crystal  space group  method  result
Pt2NbTe  Pmmn  ML-DFT (r2SCAN)  elastic tensor component C66 40.8 GPa
Cs2WO6Se  Cmcm  ML-r²SCAN shifted to the HSE06 gap  direct-transition absorption coefficient α(589 nm) 0.0 per μm
AlGa3Au4La2  P-4m2  ML-DFT (r2SCAN)  E 100 GPa
SnSb2O5  Pnma  ML-DFT (r2SCAN)  D_calc 5.95 g/cm³
scandium antimonide  Fm-3m  ML-DFT (r2SCAN)  imaginary part of the interband dielectric function at 3 eV 14.2
La2O4Ga(11-1)  P21/c  ML-r²SCAN+U  estimated surface bandgap Eg 2.28 eV
CaLa2Mg  Immm  ML-DFT (r2SCAN)  D(EF) with spin-orbit interaction 1.02 per eV per atom
Al4IrSr  Pmma  ML-DFT (r2SCAN)  energy width ΔE of the hyperbolic window 0.000 eV
NiCu3KIO10  P1  ML-DFT (r2SCAN)  r2SCAN-calculated gap in the absence of spin-orbit effects 0.48 eV
In5PdY  P4/mmm  ML-DFT (r2SCAN)  elastic tensor component C12 38 GPa
SnBaK2Te4  I-42m  ML-r²SCAN shifted to the HSE06 gap  direct absorption edge (α = 1 μm⁻¹) 2.24 eV
H20C24BrN8Cl3O8  P1  ML-r²SCAN+rVV10  electron density-of-states effective mass 9.4 m0